Estimates for ideal, clean interfaces

Task: estimate the ML-predicted r2SCAN+rVV10 result for the Ni2B(112)/Zn(0001) interface (remark: this method has passed no lab check, and failed one on pairs that react).
Answer: work of separation 3.11 J/m²

Q: What does ML-predicted r2SCAN+rVV10 give for orthorhombic YScO3(001) on an orthorhombic NdGaO3(001) substrate?
A: The work of separation is 3.22 J/m².